| crystal | space group | functional | efficiency of an ideal solar cell 0.5 μm thick by direct absorption [%] |
|---|---|---|---|
| Cs2HgSiSe4 | P-1 | ML-r2SCAN+rVV10 shifted to the HSE06 gap | 4.1 |
| Tl2TcCl2F4 | C2/m | ML-r2SCAN shifted to the HSE06 gap | 0.5 |
| B28H16Cu2CoP12 | P-1 | ML-r2SCAN+rVV10 shifted to the HSE06 gap | 19.2 |
| NaMoO2(AsO4) | P21/c | ML-r2SCAN shifted to the HSE06 gap | 0.0 |
| Cs2MoS4 | Pnma | ML-r2SCAN+rVV10 shifted to the HSE06 gap | 10.8 |
| Nb3Tl9Cu2Au2Se8O6 | P-1 | ML-r2SCAN+rVV10 shifted to the HSE06 gap | 21.6 |
| SrLiSeCl | R-3m | ML-r2SCAN+rVV10 shifted to the HSE06 gap | 0.0 |
| K6Te5O15(PO4)2 | P2_1/c | ML-r2SCAN shifted to the HSE06 gap | 0.1 |
| TlSnSbS4 | Pna21 | ML-r2SCAN+rVV10 shifted to the HSE06 gap | 22.7 |
| Rb6U5O15(AsO4)2 | P2_1/c | ML-r2SCAN shifted to the HSE06 gap with spin–orbit coupling | 0.9 |
| Ca2YMoO6 | I4/mmm | ML-r2SCAN+U shifted to the HSE06 gap | 5.7 |
| Ba4SnGa2S6Br4 | Pnma | ML-r2SCAN shifted to the HSE06 gap | 0.5 |
| Sr2ThS4 | Pbam | ML-r2SCAN+rVV10 shifted to the HSE06 gap | 0.4 |
| Ga2Ba4O6(CO3) | Cm | ML-r2SCAN shifted to the HSE06 gap | 0.0 |
| Hf3PbO8 | P-1 | ML-r2SCAN shifted to the HSE06 gap | 1.4 |
| CaZrBi2Te3S3 | P-1 | ML-r2SCAN shifted to the HSE06 gap | 21.9 |
| RbTl2ScCl6 | R-3 | ML-r2SCAN+rVV10 shifted to the HSE06 gap | 0.0 |
| MnI13Si17P | Pm | ML-r2SCAN shifted to the HSE06 gap | 19.8 |
| SrCN2 | Cmce | ML-r2SCAN shifted to the HSE06 gap | 0.0 |
| CsK2RbCd2H8 | Cmcm | ML-r2SCAN shifted to the HSE06 gap | 0.0 |
| RaNi3FeO8 | C2/m | ML-r2SCAN+U shifted to the HSE06 gap | 14.2 |
| TlC6OF5 | P-1 | ML-r2SCAN+rVV10 shifted to the HSE06 gap | 0.5 |
| Cs2ZrIBr5 | I4mm | ML-r2SCAN+rVV10 shifted to the HSE06 gap | 1.6 |
| PbTi(PO4)2 | P-1 | ML-r2SCAN shifted to the HSE06 gap with spin–orbit coupling | 0.1 |